| formula | symmetry | functional | free-carrier plasma frequency [eV] |
|---|---|---|---|
| AlGa<sub>2</sub>Ir<sub>4</sub>La | R-3m | ML-DFT (r2SCAN) | 4.03 |
| Si<sub>3</sub>Ta<sub>4</sub>V | I4/mcm | ML-DFT (r2SCAN) | 2.58 |